## MgZn5Bi3Au (P4/mmm)
ML-r2SCAN results
average linear thermal expansivity at room temperature: 22.4 ×10⁻⁶ K⁻¹

## Ge1 Ni6 Pd2 Rh2 Si3 (I4/mcm)
ML-r²SCAN, quasi-harmonic to first order results
mean linear thermal expansion coefficient at room temperature from r2SCAN: 11.1 ×10⁻⁶ K⁻¹

## B1 N2 Sb1 (Pna2_1)
ML-r²SCAN, quasi-harmonic to first order results
mean linear thermal expansion coefficient at room temperature from r2SCAN: 5.6 ×10⁻⁶ K⁻¹

## La2 O2 Sr2 Te3 (I-42m)
ML-r²SCAN+rVV10, quasi-harmonic to first order results
mean linear thermal expansion coefficient at room temperature from r2SCAN: 13.6 ×10⁻⁶ K⁻¹

## Hf3MnB7 (Cmcm)
ML-r2SCAN results
average linear thermal expansivity at room temperature: 5.8 ×10⁻⁶ K⁻¹

## Si3N4 (I-43d)
ML-r²SCAN, quasi-harmonic to first order results
mean linear thermal expansion coefficient at room temperature from r2SCAN: 1.6 ×10⁻⁶ K⁻¹

## Al2OSe2 (R-3m)
ML-r²SCAN, quasi-harmonic to first order results
mean linear thermal expansion coefficient at room temperature from r2SCAN: 12.2 ×10⁻⁶ K⁻¹

## B1 Ga1 Mg1 S4 (Pnma)
ML-r²SCAN, quasi-harmonic to first order results
mean linear thermal expansion coefficient at room temperature from r2SCAN: 11.3 ×10⁻⁶ K⁻¹